Estimates from a network trained on simulations (not first-principles results):

We ran ML-r2SCAN on Pt₂NiSr [Cmcm, No. 63] and found that its ωp is 3.2 eV.